Neural-network predictions for possibly hypothetical materials:

ML-r2SCAN+rVV10 run on Ir(111) on MoO2(010) (tugarinovite structure) (remark: this method failed a lab check) finished: W_sep = 1.54 J/m^2
an ML model of a dielectric-dependent hybrid + SOC run on PbHf0.75Sn0.25O3/NaTa0.5Sb0.5O3 on SrTiO3(001) (remark: this method failed a lab check) finished: valence band discontinuity ΔEv (positive if higher in the first layer) = 1.41 eV
ML-HSE06 + SOC run on GaP0.8125As0.1875/AlP0.1875As0.8125 interface, coherently strained to (001)-oriented GaAs (remark: this method failed a lab check) finished: valence band discontinuity ΔEv (positive if higher in the first layer) = 0.43 eV
ML-r2SCAN+rVV10 run on I-42d CuInTe2(001)/Fm-3m LaSe(100) (remark: this method failed a lab check) finished: W_sep = 1.31 J/m^2
ML-hybrid DFT (HSE06) run on Na3InSc2O6 in C2/m finished: predicted band gap = 5.30 eV
ML-r2SCAN+rVV10 with HSE06 band edges run on R-3m Bi3Se4(0001) on Fm-3m Rb2Se(111) (remark: this method failed a lab check) finished: n-type barrier height = 2.25 eV
ML-hybrid DFT (HSE06) run on Zr3TiNb4O12N4 in P1 finished: high-frequency dielectric constant = 6.24
ML-DFT (r2SCAN) run on PdSi on GaN(000-1) finished: interfacial energy = 1.17 J/m^2